ML-r²SCAN gives NbTi3Ge2 [P-62m, no. 189] a plasma frequency of 2.70 eV.
ML-r²SCAN predicts that MgNb3 [Cmcm, no. 63] has a plasma frequency of 3.94 eV.
ML-r²SCAN predicts that AlGa3Zn3 [P6_3/m, no. 176] has a plasma frequency of 9.49 eV.
ML-r²SCAN predicts that SnSc6Sb2S3 [C2/m, no. 12] has a plasma frequency of 3.23 eV.
ML-r²SCAN+rVV10 gives Ni2GeTa4Se12 [C2/m, no. 12] a plasma frequency of 1.48 eV.
ML-r²SCAN, from the Fermi surface predicts that PdTeS [Pnma] has a mean plasma frequency of 2.49 eV.
ML-r²SCAN gives Ni2CoZr [P4/mmm, no. 123] a plasma frequency of 3.39 eV.
ML-r²SCAN gives Ni2AgTe3 [P-3m1, no. 164] a plasma frequency of 2.15 eV.
ML-r²SCAN predicts that InCo2La5 [Immm, no. 71] has a plasma frequency of 2.49 eV.
ML-r²SCAN predicts that Ca2Cu3Zn8Sn6 [R-3m] has a plasma energy in r2SCAN of 3.94 eV.
ML-r²SCAN predicts that Al3Nb2 [I4/mmm, no. 139] has a plasma frequency of 4.51 eV.
ML-r²SCAN gives Ga3FeZr2 [P6_3/mmc, no. 194] a plasma frequency of 2.12 eV.
ML-r²SCAN gives RuZnNi2 [Fm-3m, no. 225] a plasma frequency of 5.04 eV.
ML-r²SCAN predicts that Rh3Os3MnTi5 [Pm, no. 6] has a plasma frequency of 2.89 eV.
ML-r²SCAN gives Rh7Bi3Ga4Zn3Sc3Sr2 [F-43m, no. 216] a plasma frequency of 2.57 eV.
ML-r²SCAN gives Ni5InZn11O3 [P3m1, no. 156] a plasma frequency of 3.76 eV.
ML-r²SCAN gives PdSc3Si3 [Pnma, no. 62] a plasma frequency of 2.14 eV.
ML-r²SCAN gives Al16Pt7Tb2 [Cmmm, no. 65] a plasma frequency of 4.23 eV.
ML-r²SCAN predicts that Au2Pd5V3La14 [I-4, no. 82] has a plasma frequency of 1.35 eV.
ML-r²SCAN predicts that MoCu28Y7LaSr4C7 [Cmm2, no. 35] has a plasma frequency of 2.34 eV.
ML-r²SCAN gives ordered Ta2.2Nb0.8Au4 [Immm, no. 71] a plasma frequency of 3.38 eV.
ML-r²SCAN gives Al2Zn6Yb [Immm, no. 71] a plasma frequency of 4.77 eV.
ML-r²SCAN predicts that Zn2Pd7Sc [I4/mmm, no. 139] has a plasma frequency of 4.10 eV.
ML-r²SCAN gives Ti6CaW5 [Immm] a plasma frequency of 3.62 eV.